Learned estimates of DFT results for known or invented materials

Within ML-r²SCAN with HSE06's shift, (Si₀.₆₃Zr₀.₃₇)O₂ glass (remark: a learned potential made the glass; this method failed a lab check) is found to have a predicted Tauc gap of 5.8 eV.
Within ML-r²SCAN with HSE06's shift, Si-B-Ti-Al-O glass (cation ratio Si:B:Ti:Al = 69:13:12:6) (remark: a learned potential made the glass; this method failed a lab check) is found to have a predicted Tauc gap of 4.9 eV.
Al₄₂.₉Sr₃.₂O₂₆.₄N₂₇.₅ glass was studied in ML-r²SCAN with HSE06's shift (remark: a learned potential made the glass; this method failed a lab check), where its predicted Tauc gap equals 4.1 eV.
ITZO glass (Sn:In:Zn = 84:10:6) was studied in ML-r²SCAN with HSE06's shift (remark: a learned potential made the glass; this method failed a lab check), where its predicted Tauc gap equals 2.1 eV.